Estimates, from a fitted model

For each compound: ML-estimated atomic volume [Å³]; ML-estimated bulk modulus [gigapascals]; ML-estimated characteristic Debye temperature [K]; ML-estimated melting temperature T_m [kelvin]
Sr3ErRe2O9 | 13.5, 150, 406, 1995
H7TeClO10 | 10.4, 19, 287, 386
Na4ZnW3O12 | 13.5, 61, 314, 1100
Sr3CoPtO6 | 13.5, 130, 373, 1873
RbLi6SmSe4S | 22, 34, 287, 1335
H7SbIN8O2 | 12.4, 14, 215, 472
Yb4F6O | 14.4, 90, 311, 1695
Fe3W | 12.2, 230, 429, 1780